| compound | space group | method | width of the hyperbolic region [eV] |
|---|---|---|---|
| Ca2Cu5Pt12 | R-3m | ML-r²SCAN | 0.000 |
| AgZn4Al2 | R-3m | ML-r²SCAN | 0.000 |
| Ba6Sr3Zn3Ni4Pd3 | R3m | ML-r2SCAN+rVV10 | 0.000 |
| Er4U8Cr2GaTe3S6 | P4/mmm | ML-r²SCAN | 0.000 |
| CuFe4 | Imma | ML-r²SCAN | 0.000 |
| La2AuP2O | C2/m | ML-r²SCAN | 0.000 |
| YIrZn2 | Pnma | ML-r²SCAN | 0.000 |
| Mg5Mn9Ga16Fe4Au2 | Cmcm | ML-r²SCAN | 0.000 |